Output of a DFT surrogate for known or invented materials.

ML-r²SCAN+rVV10 shifted to the HSE06 gap run on CaI₂ (P3m1, trigonal) finished: direct absorption onset at α = 1 μm⁻¹ = 4.99 eV
ML-r²SCAN shifted to the HSE06 gap run on C₁₁H₈N₂OPbS (P-1, triclinic) finished: n(589 nm) = 2.13
ML-r²SCAN run on Sc₂B₂Ag (I4/mmm, tetragonal) finished: CIE L* = 71.9
ML-r²SCAN run on CaCoAuIn2 (P4/nmm) finished: resistivity scaling figure of merit ρλ for the best axis = 17.4 ×10⁻¹⁶ Ω m²
ML-r²SCAN run on Ba2Mn6ZnSn (C2/m) finished: V/N = 23.7 Å³/atom
ML-r²SCAN+rVV10 run on ZrIrZn (Pnma) finished: cohesive energy (E_coh) = 5.77 eV atom⁻¹
ML-r²SCAN+SOC run on Ru2In2O7 (Fd-3m) finished: linear spin-splitting coefficient for holes = 0.0000 eV Å
ML-r²SCAN+SOC run on YOF (R-3m, rhombohedral) finished: valence-band spin splitting = 0.00 meV